Learned estimates of DFT results for known or invented materials (not first-principles results).

Ca2FeCuAs2 [P-6m2] was studied in ML-r²SCAN, where its energy width of the spin-wave spectrum equals 116 meV.

Y4Sc7Mn2S11 [No. 187] was studied in ML-r²SCAN, where its energy width of the spin-wave spectrum equals 106 meV.